Estimates from a network trained on simulations for materials that may not exist (not calculations):

ScTiRuAg in P4mm, no. 99 | ML-r²SCAN | reflectivity for light of wavelength 550 nm 50 %
SrY₂Se₄ in Cmcm, no. 63, Br substituting for Se (Br_Se), in the growth that favours it most | ML-r2SCAN+rVV10 with HSE06 band edges (remark: further charges may be stable) | formation energy in the 0 charge state with the Fermi level at the valence band maximum 0.0 eV